Neither calculated nor measured, every value below is a machine-learned model's estimate of what the named method would find. Some random noise has been added.

For the pair binding energy (positive if bound) for neutral defects for a pair made of silver at the copper position and hydrogen in an interstitial position in Cu2O (Pn-3m), the estimated hybrid DFT (HSE06) value is about 0.4 eV.
Note that the estimated hybrid DFT (HSE06) E_bind for neutral pair from neutral constituents (energy cost of separating the pair) for the Pd–C complex (Pd_{i}–C_{i}) in zincblende ZnS (F-43m, No. 216) is 2.99 eV.
With the estimated hybrid DFT (HSE06) functional, the binding energy E_b (> 0 is attractive) for neutral pair from neutral constituents for a vacancy of In next to Ti on Ga's site in CuAu-I ordered InGaAs2 (P-4m2, an ordered alloy) works out to 0.7 eV.
The short answer is that the estimated hybrid DFT (HSE06) defect binding energy (pair and separate parts all uncharged, positive means bound) for the gold adatom adjacent to an added copper atom on top of the layer in 1L-MoS2 is 2.5 eV.
The estimated hybrid DFT (HSE06) number for the binding energy (positive if they attract) (between neutral defects) of a lanthanum vacancy defect paired with a scandium dopant on a lanthanum site in rhombohedral perovskite LAO is 0.0 eV.
The predicted binding energy (positive means attraction) for neutral defects for the Pt–Be complex (Pt_Ca–Be_Ca) in fluorite calcium difluoride, using estimated hybrid DFT (HSE06), is 1.51 eV.
Our estimated hybrid DFT (HSE06) estimate of the binding energy Eb (neutral defects, positive if bound) for aluminum-site manganese neighboring nitrogen-site hydrogen in 2H-aluminum nitride is 0.8 eV.
For the (Sb_{O} + Br_{O}) complex in cubic scandia, we find the estimated hybrid DFT (HSE06) binding energy (positive if they attract) (between neutral defects) to be 3.05 eV.
For the pair binding energy (neutral pair from neutral constituents, energy released on pairing) for F on O's site next to interstitial Sc in InGaZnO4 (P2/m, an ordered alloy), the estimated hybrid DFT (HSE06) value is about -0.8 eV.
In the case of a pair made of beryllium substituting for germanium and arsenic substituting for germanium in rutile GeO2 (P42/mnm), the complex binding energy (> 0 is attractive) for neutral defects from estimated hybrid DFT (HSE06) is about 3.41 eV.
Estimated hybrid DFT (HSE06) association energy (neutral defects, isolated defects minus complex) for a nickel substitutional on boron paired with a silicon substitutional on nitrogen in hexagonal boron nitride: about 4.0 eV.
For the molybdenum-sodium pair (Mo_Ga–Na_Ga) in zinc blende gallium arsenide (F4̄3m, cubic), estimated hybrid DFT (HSE06) gives the pair binding energy (neutral pair from neutral constituents, > 0 is attractive) as 0.9 eV.
The estimated hybrid DFT (HSE06) result for the binding energy (positive if they attract) (between neutral defects) of a Fe interstitial defect complexed with a Bi-on-O substitution in tetragonal SrTiO3 is 2.3 eV.
For the complex formed by a Si dopant on an O site and a Cr dopant on a Ge site (Si_O–Cr_Ge) in rutile GeO2, estimated hybrid DFT (HSE06) gives the association energy (isolated defects minus complex) for neutral defects as 0.0 eV.
Note that the estimated hybrid DFT (HSE06) E_bind for neutral defects (positive if bound) for the complex formed by a C dopant on a Sb site and a Mg dopant on a Ga site in zinc-blende GaSb is 0.5 eV.
